These calculated values have been blurred a little, so none is exact

monoclinic ZrO2 [P21/c], Ga on Zr's site next to Ta on Zr's site | approximate HSE06 | binding energy of the complex ((Ga(Zr)–Ta(Zr))• formed from Ga(Zr)× + Ta(Zr)•, positive means attraction) 0.19 eV
ferroelectric orthorhombic HfO₂, F-on-O substitution next to a N-on-O substitution | approximate HSE06 | binding energy of the complex (Fermi energy at the conduction band edge, positive means attraction) -0.21 eV
beta-Si₃N₄, Ge-on-Si substitution next to a P-on-Si substitution | approximate HSE06 | binding energy of the complex ((Ge(Si)–P(Si))• formed from Ge(Si)× + P(Si)•, positive means attraction) -0.34 eV
rocksalt MgO, Mg vacancy next to an interstitial H atom | approximate HSE06 | binding energy of the complex (Fermi energy at the valence band edge, positive means attraction) 1.65 eV
4H-SiC, Mg-on-Si substitution next to an interstitial O atom | approximate HSE06 | binding energy of the complex (neutral pair from neutral constituents, positive means attraction) 1.72 eV
θ-Al₂O₃ [#12], Hf-on-Al substitution next to a N-on-O substitution | approximate HSE06 | binding energy of the complex ((Hf(Al)–N(O))•• formed from Hf(Al)• + N(O)•, positive means attraction) -0.84 eV
zircon-type HfSiO₄, N-on-O substitution next to an Y-on-Hf substitution | approximate HSE06 (remark: N_O–Y_Hf(+4) may not be converged; the host may rearrange around N_O–Y_Hf(+4); N_O(+5) may not be converged; the host may rearrange around N_O(+5)) | binding energy of the complex (Fermi energy at the valence band edge, positive means attraction) 1.69 eV
low quartz (SiO₂), S-on-O substitution next to an interstitial Li atom | approximate HSE06 (remark: S_O–Li_i(+1) is lower with its parts further apart; S_O(+2) may not be converged; the host may rearrange around S_O(+2)) | binding energy of the complex (Fermi energy at the valence band edge, positive means attraction) -2.67 eV
CuAu-I ordered InGaAs₂, Si-on-Ga substitution next to a Te-on-As substitution, ordered alloy | approximate HSE06 | binding energy of the complex ((Si(Ga)–Te(As))•• formed from Si(Ga)• + Te(As)•, positive means attraction) -0.46 eV
rutile SnO₂, Al-on-Sn substitution next to a F-on-O substitution | approximate HSE06 | binding energy of the complex ((Al(Sn)–F(O))× formed from Al(Sn)′ + F(O)•, positive means attraction) 0.83 eV
2H-AlN, Y-on-Al substitution next to a Zr-on-Al substitution | approximate HSE06 | binding energy of the complex ((Y(Al)–Zr(Al))• formed from Y(Al)× + Zr(Al)•, positive means attraction) 0.37 eV
wurtzite BeO, Li-on-Be substitution next to the Be vacancy | approximate HSE06 (remark: Li_Be–v_Be can rearrange into a lower defect) | binding energy of the complex ((Li(Be)–V(Be))× formed from Li(Be)′ + V(Be)•, positive means attraction) 1.04 eV
2H-MoS2 [P63/mmc], Ti on Mo's site next to a vacancy of S | approximate HSE06 | binding energy of the complex (Fermi energy at mid-gap, positive means attraction) 0.36 eV
ZnTe [F-43m], Al on Zn's site next to Cl on Te's site | approximate HSE06 (remark: Al_Zn–Cl_Te(-2) can rearrange into a lower defect; the host may rearrange around Al_Zn–Cl_Te(-2); Al_Zn–Cl_Te can rearrange into a lower defect; the host may rearrange around Cl_Te(-1)) | binding energy of the complex ((Al(Zn)–Cl(Te))′′ formed from Al(Zn)• + Cl(Te)′ + 2 e⁻, positive means attraction) 0.87 eV
InGaZnO4 [P2/m], Ga on Zn's site next to N on O's site, an ordered alloy | approximate HSE06 | binding energy of the complex ((Ga(Zn)–N(O))• formed from Ga(Zn)• + N(O)×, positive means attraction) 0.15 eV
wurtzite GaN [#186], Sc-on-Ga substitution next to an interstitial Be atom | approximate HSE06 | binding energy of the complex ((Sc(Ga)–Beᵢ)•• formed from Sc(Ga)× + Beᵢ••, positive means attraction) 0.38 eV
HfZrO₄ [#7], interstitial O next to interstitial O, ordered alloy | approximate HSE06 | binding energy of the complex (neutral pair from neutral constituents, positive means attraction) 0.21 eV
monoclinic Ga₂O₃, C-on-O substitution next to a Ca-on-Ga substitution | approximate HSE06 (remark: the host may rearrange around C_O–Ca_Ga(+3); C_O–Ca_Ga(+3) may not be converged) | binding energy of the complex (Fermi energy at mid-gap, positive means attraction) 1.13 eV
sinoite (Si₂N₂O), interstitial H atom next to an interstitial H atom | approximate HSE06 | binding energy of the complex (neutral pair from neutral constituents, positive means attraction) 4.73 eV
cubic Sc2O3 [Ia-3], Al on Sc's site next to N on O's site | approximate HSE06 | binding energy of the complex (neutral pair from neutral constituents, positive means attraction) 0.27 eV
alpha-quartz GeO₂, Al-on-Ge substitution next to the O vacancy | approximate HSE06 | binding energy of the complex (neutral pair from neutral constituents, positive means attraction) 1.9 eV
diamond-cubic Ge, substitutional Sn atom next to the vacancy | approximate HSE06 | binding energy of the complex ((Sn(Ge)–V(Ge))′ formed from Sn(Ge)× + V(Ge)′, positive means attraction) 0.97 eV
c-Si, substitutional Au atom next to a substitutional C atom | approximate HSE06 | binding energy of the complex (Fermi energy at mid-gap, positive means attraction) 0.48 eV
cubic Y2O3 [Ia-3], Zr on Y's site next to interstitial O | approximate HSE06 | binding energy of the complex ((Zr(Y)–Oᵢ)′′ formed from Zr(Y)× + Oᵢ′′, positive means attraction) 0.46 eV